Values estimated by a neural network for known or invented materials (not simulated directly).

When Li2 Nb1 O4 Ta1 (P-6m2) is calculated with ML-DFT-r2SCAN, the E_form is -2.60 eV per atom. When Cu3Y2Sb3 (P63/mcm) is calculated with ML-r2SCAN+rVV10, the E_form is -0.62 eV per atom. We ran ML-DFT-r2SCAN on Ir4 La2 Ni1 Te3 (P-4m2) and found that its E_form is -0.58 eV per atom. We ran ML-DFT-r2SCAN on Au1 Ni1 Zn1 (F-43m) and found that its E_form is -0.05 eV per atom.